- amorphous As25In12Se63: ML-r2SCAN (remark: a learned potential made the glass) low-frequency dielectric constant 14
- orthorhombic Sr3Ga2As4 (space group Pnma), temperature: 300 K: ML-r²SCAN+rVV10 isotopically pure κph 1.8 W/(m·K)
- Si19.6B9.8Sr8.3O62.3 glass: ML-r²SCAN with HSE06's shift (remark: a learned potential made the glass; this method failed a lab check) estimated Tauc-plot optical bandgap 6.7 eV
- monoclinic La8Ag2Ga (space group C2/m): ML-r2SCAN bare plasma frequency ωpl 2.3 eV
- Al0.3125Ga0.6875As0.0625P0.9375/AlP0.75Sb0.25 on GaAs(001): ML-HSE06 + spin-orbit coupling (remark: this method failed a lab check) conduction band offset of the second layer with respect to the first layer -0.1 eV
- CaCd3O4 (space group Cmc21): ML-HSE06 estimated band gap 2.0 eV
- tetragonal Ca3HgTi4O12 (space group P4_22_12): ML-r²SCANh (remark: without LO-TO splitting) highest phonon wavenumber at q = 0 (without LO–TO splitting) 836 cm^-1
- tetragonal BaEuTl3I10(116) slab (space group I4/mmm): ML-r²SCAN+rVV10 surface energy per unit area 0.2 J/m²